Estimated by a model fitted to DFT

{"compound": "beta-Si3N4", "system": "Ag replacing a Si atom next to S on the N site", "method": "ML-HSE06", "remark": "shallow levels aren't counted", "thermodynamic charge transition level (0/-1) from the valence band [eV]": 1.75}
{"compound": "3C-SiC", "system": "complex of a single Co interstitial and one Mg atom in place of a host C atom at nearest-neighbour separation", "method": "ML-HSE06", "remark": "shallow levels aren't counted", "thermodynamic charge transition level (0/-1) from the valence band [eV]": 1.95}
{"compound": "β-Ga2O3", "system": "Mg_Ga substitution next to substitutional tungsten on the gallium sublattice", "method": "ML-HSE06", "remark": "shallow levels aren't counted", "ε(+1/0) − E_V [eV]": 2.81}
{"compound": "corundum (Al2O3)", "system": "Sc_Al-Se_O pair", "method": "ML-estimated HSE06", "remark": "shallow levels aren't counted", "thermodynamic charge transition level (+2/+1) from the valence band [eV]": 1.49}